According to ML-r2SCAN with HSE06's shift, non-crystalline Ge29.7Al7O50.7N12.7 (remark: a learned potential made the glass; this method failed a lab check) has an estimated optical band gap E_g from the Tauc plot of 3.96 eV.

According to ML-r2SCAN+rVV10, non-crystalline aluminum potassium zirconium boron oxide (Al0.44K0.3Zr0.14B0.12O1.27) (remark: a learned potential made the glass) has an energy of formation of -2.96 eV atom⁻¹.

According to an ML model of a dielectric-dependent hybrid + SOC, the PbHf0.5Sn0.5O3–BaHf0.25Sn0.75O3 heterointerface, coherently strained to (001)-oriented SrTiO3 (remark: this method failed a lab check) has a VBO (PbHf0.5Sn0.5O3 relative to BaHf0.25Sn0.75O3) of 1.33 eV.

At the ML-r2SCAN level, a neutral O vacancy in Be2Si9W3O24 (R3) (O-rich) shows an energy of formation of 5.56 eV.

At the ML-r2SCAN level, non-crystalline silicon potassium phosphorus lanthanum oxide (Si0.6K0.25P0.08La0.07O1.63) (remark: a learned potential made the glass) shows a low-frequency dielectric constant of 6.23.

According to ML-r2SCAN, AlW/a-Al2O3, with 4.5 interfacial O atoms per nm² (remark: a learned potential made the glass) has an unrelaxed work of adhesion of 2.40 J/m2.

At the ML-r2SCAN level, tetragonal BaFeCoC2 (I-4m2) shows a ħω_p of 3.06 eV.

At the ML-r2SCAN with HSE06 band edges level, interstitial Ra in Ra2NdTaO6 (Fm-3m) (in the growth that favours it most) (remark: further charges may be stable) shows a formation energy with the Fermi level at midgap of 4.21 eV.

At the ML-r2SCAN level, dilute-limit Be incorporation in Pt shows a solution energy E_sol (elemental solute reference) of -1.76 eV.

At the ML model of a learned potential level, amorphous As63S26Te11 shows a ρ of 4.08 g/cm³.

At the ML-r2SCAN level, Zr3Au in contact with AlGaSb2(001) shows an interfacial energy of -0.01 J/m2.

According to ML-r2SCAN+rVV10, Ni(001) in contact with C40-structured VSi2(0001) (remark: this method failed a lab check) has a separation work of 4.83 J/m2.